ML-r2SCAN gives AlTlCr2S4O4 (R-3c) a formation energy with spin-orbit coupling of -1.49 eV/atom.

ML-r2SCAN predicts that Ba9Mn3Zn24Pt (Immm) has a formation energy with spin-orbit coupling of -0.22 eV/atom.

ML-r2SCAN gives orthorhombic Pd3Au2 (Cmme) a formation energy with spin-orbit coupling of -0.07 eV/atom.

ML-r2SCAN gives Sc3HfAg (P21/m) a formation energy with spin-orbit coupling of -0.05 eV/atom.